Approximate values from a learned model for known or invented materials (not simulated directly):

IrNPtSr$_{2}$ [P4/mmm] was studied in ML-r2SCAN meta-GGA, where its compression modulus equals 88 GPa.